Estimates, from a fitted model

For each compound: ML-estimated compression modulus [gigapascals]; ML-estimated Debye θ [K]; ML-estimated T_m [K]; ML-estimated atomic volume Ω [Å³]
Se₀.₈₈Ti₀.₁₂: 20.9 174 682 25.2
BiTe₂: 34.0 156 845 33.7
MgAsRh [P-62m]: 117 309 1449 16.15
V2SnO7: 49.7 379 1357 16.28
MgN₂O₆ [Pa-3]: 30.7 362 687 11.89
CrPbN₃ [Pm-3m]: 92 314 1201 13.17
Na2Nd6Er2Ir6O25: 159 360 1778 12.79
Ca₂GeH₂O₅: 58 419 1319 12.43
CePd₂P₁.₆Sb₀.₄: 95 249 1543 18.25
Al₂O₂.₈₅N₀.₁₅: 222 925 2028 9.36
Mg2Co3O8: 141 547 1421 9.87
RuAsW [Pnma]: 238 350 1860 14.57
MnPPt: 136 250 1327 14.69
Ti4ZnCu3O12: 201 571 1699 9.96
Nb₅EuO₁₄: 182 436 1727 12.47
P2S3 [P21/c]: 14.3 229 579 23.0